Estimated by a model fitted to DFT

film of cubic LuPd(111) on tetragonal Ba2SnO4(001) by ML-predicted r2SCAN+rVV10 (remark: this method failed a lab check: work of separation) → work of separation 1.64 J/m²